Machine-learning estimates, not calculations

| formula | functional | remark | work of separation [J/m2] |
|---|---|---|---|
| ZrGe(001) [Pnma] on top of Rh(111) [Fm-3m] | surrogate r2SCAN+rVV10 | - | 3.86 |
| VNi3(001) [I4/mmm] on top of Co2MnSn(110) [Fm-3m] | surrogate r2SCAN+rVV10 | - | 4.57 |
| TiAl(101) on TaN-ended TaN(11−21) (ε-TaN structure) | surrogate r2SCAN+rVV10 | this method has passed no lab check, and failed one on pairs that react | 3.24 |
| TaB2(10-11) [P6/mmm] on top of LaZn5(10-10) [P6/mmm] | surrogate r2SCAN+rVV10 | - | 2.52 |
| Hf3AlN(021) [Cmcm] on top of Cd(10-11) [P6_3/mmc] | surrogate r2SCAN+rVV10 | - | 2.63 |
| CuBr(111)A [F-43m] on top of Al2O3(0001) [R-3c] | surrogate r2SCAN+rVV10 | - | 0.77 |
| WC(10-11) [P-6m2] on top of GaAs(110) [F-43m] | surrogate r2SCAN+rVV10 | this method failed a lab check: work of separation | 2.26 |
| PbZrO3(001) [Pbam] on top of Pb2OClF(010) [Cmme] | surrogate r2SCAN+rVV10 | - | 0.64 |
| ZrS(001) [P4/nmm] on top of Cu2ZnGeS4(110) [I-42m] | surrogate r2SCAN+rVV10 | this method failed a lab check: work of separation | 0.58 |
| TaO2(101) [P4_2/mnm] on top of Nb5B6(010) [Cmmm] | surrogate r2SCAN+rVV10 | - | 3.13 |
| Pnna SnWO4(010) on Cmc21 Ge2ON2(100) | surrogate r2SCAN+rVV10 | - | 1.51 |
| HoTl(111) [Pm-3m] on top of Ta2C(0001) [P-3m1] | surrogate r2SCAN+rVV10 | - | 3.16 |
| SiC(100) [F-43m] on top of CuAlO2(11-20) [R-3m] | surrogate r2SCAN+rVV10 | - | 3.07 |
| Fe3C(010) [Pnma] on top of NbGe2(10-10) [P6_222] | surrogate r2SCAN+rVV10 | - | 3.66 |
| YZn(100) [Pm-3m] on top of HfN(100) [Fm-3m] | surrogate r2SCAN+rVV10 | - | 2.18 |
| Im-3m Ir3Ge7(100) on P4/nmm LaOCl(001) | surrogate r2SCAN+rVV10 | this method failed a lab check: work of separation | 0.45 |
| Al(001) bonded to Nb2C(0001) (anti-CdI2 type) | surrogate r2SCAN+rVV10 | this method has passed no lab check, and failed one on pairs that react | 4.3 |
| V3Sb(111) [Pm-3n] on top of LaGa2(10-11) [P6/mmm] | surrogate r2SCAN+rVV10 | - | 2.8 |
| CrB4(101) [Pnnm] on top of Co2MnGe(110) [Fm-3m] | surrogate r2SCAN+rVV10 | - | 3.85 |
| Fm-3m Pb(111) on I4/mcm CoSn2(101) | surrogate r2SCAN+rVV10 | - | 1.11 |
| TaSb2(20-1) [C2/m] on top of Sr(0001) [P6_3/mmc] | surrogate r2SCAN+rVV10 | - | 1.79 |
| P63/mcm Nb5N6(0001) on I41/a BaAu2O4(110) | surrogate r2SCAN+rVV10 | this method failed a lab check: work of separation | 3.62 |
| P63/mmc LiO(10-10) on Pnnm Bi2O2S(110) | surrogate r2SCAN+rVV10 | - | 0.43 |
| CaTi2O4(001) [Cmcm] on top of InGaO3(0001) [P6_3/mmc] | surrogate r2SCAN+rVV10 | this method failed a lab check: work of separation | 2.25 |